Surrogate-model predictions

1. C15 YRh2 (110) on top of rhombohedral Ag3AsSe3 (11-20): surrogate r2SCAN+rVV10 (remark: this method failed a lab check: work of separation) work of separation 2.24 J/m²
2. Hf (0001)–Ga-ended Ti2GaC (0001) interface: surrogate r2SCAN+rVV10 (remark: this method has passed no lab check, and failed one on pairs that react) work of separation 3.85 J/m²